Estimated by a model fitted to DFT

## Hf0.5Zr0.5O2 in hafnia's polar orthorhombic form, with Hf and Zr in alternate (001) planes, complex of Be at a site normally held by Zr and a vacancy left by a missing Zr atom at nearest-neighbour separation
estimated HSE06 results
binding energy (attraction positive) for Be_Zr(-2) + v_Zr(0) → Be_Zr–v_Zr(-2): 1.2 eV

## alpha-Al2O3 (R-3c), P atom occupying an Al site paired with a Be interstitial
ML-HSE06 results
remark: shallow levels aren't counted
position of the -3/-4 level above the VBM: 7.5 eV

## GeO2 (P42/mnm, No. 136), migration of the vanadium interstitial, rutile, charge state +2
ML-estimated HSE06 results
migration barrier: 1.16 eV

## β-Ga2O3, 1NN complex of Na on the Ga sublattice with Ta substituting for Ga
ML-estimated HSE06 results
complex binding energy, Na_Ga(-2) + Ta_Ga(+2) → Na_Ga–Ta_Ga(0): 1.88 eV

## alpha-quartz SiO2 (P3221), one Mg atom in place of a host Si atom next to a single Li atom replacing Si
ML-estimated HSE06 results
remark: shallow levels aren't counted
thermodynamic charge transition level (+1/0) from the valence band: 1.52 eV

## AlAs (F-43m), P atom at an interstitial site in the -1 charge state, zinc-blende
ML-r2SCAN results
rate-limiting migration barrier: 0.93 eV

## ZrSiO4 (I41/amd), Ca on Zr's site next to interstitial H
ML-estimated HSE06 results
remark: shallow levels aren't counted
E(+1/-1) − E_VBM: 0.64 eV

## diamond cubic silicon, substitutional Ag paired with an interstitial vanadium atom
estimated HSE results
pair binding energy ((Ag_Si–vanadium_i)^-1 formed from Ag_Si^-1 + vanadium_i^0, > 0 is attractive): 1.91 eV